Q: What does ML-r2SCAN meta-GGA give for amorphous SiO2 covered by Bi3Au (remark: a learned potential made the glass)?
A: The unrelaxed work of separation is 0.04 J/m².

Task: estimate the ML-r2SCAN meta-GGA result for amorphous HfO2 covered by crystalline W3HfC4, interfacial oxygen 4.5 nm⁻² (remark: a learned potential made the glass).
Answer: unrelaxed work of separation 3.13 J/m²